Formula & Method & Remark & Ideal work of separation [J/m2] \\
\hline
film of AgAlSe$_{2}$(101) on NiSi(001), coincidence cell 2 & ML-r2SCAN+rVV10 & this method failed a lab check & 1.4 \\